Rough figures, taken from calculations and perturbed at random.

The predicted E_seg (relative to bulk Si0.75Ge0.25) for Be in place of Ge or Si at the interface of Si on Si0.75Ge0.25(001) (1.66×10¹⁴ per cm²) (remark: the alloy is an ordered stand-in), using approximate HSE, is 0.01 eV.
Result for Sn incorporated on Ga or In sites at the In0.5Ga0.5P/GaAs(001) heterojunction interface (0.78×10¹⁴/cm²), approximate r²SCAN level, E_seg (relative to bulk In0.5Ga0.5P): about -0.1 eV.
The entry for beryllium occupying germanium or silicon sites at the interface of silicon grown on (001)-oriented Si0.75Ge0.25 (0.83×10¹⁴/cm²) (remark: the alloy is an ordered stand-in) records the approximate r²SCAN segregation energy relative to bulk silicon as about -0.22 eV.
The E_seg (relative to bulk Si0.5Ge0.5) obtained with approximate r²SCAN for aluminum replacing germanium or silicon at the interface of Si0.5Ge0.5 grown on (001)-oriented germanium (1.55×10¹⁴/cm²) (remark: the alloy is an ordered stand-in) is about -0.25 eV.
The E_seg (relative to bulk GaAs) for Mn incorporated on Ga or In sites at the In0.5Ga0.5P/GaAs(001) heterojunction interface (1.56×10¹⁴/cm²), according to approximate HSE, is -0.20 eV.
For the Si0.75Ge0.25/Si(001) heterojunction with Sb on an interfacial Ge or Si site (1.69×10¹⁴/cm²) (remark: the alloy is an ordered stand-in), approximate HSE gives the E_seg (relative to bulk Si0.75Ge0.25) as about -0.02 eV.
At the approximate HSE level, the E_seg (relative to bulk In0.25Ga0.75N) for Sn incorporated on Ga or In sites at the In0.25Ga0.75N/GaN(0001) heterojunction interface (2.85×10¹⁴/cm²) is about 0.00 eV.
Based on approximate HSE, the segregation energy relative to bulk germanium for F as an interstitial at the interface of Ge on Si(111) (1.95×10¹⁴ per cm²) (remark: another sort of site lies lower) is estimated at 0.0 eV.
In the approximate r²SCAN description of S_As at the Al0.5Ga0.5As/GaAs(001) interface (1.56×10¹⁴/cm²), the E_seg (relative to bulk GaAs) is -0.2 eV.
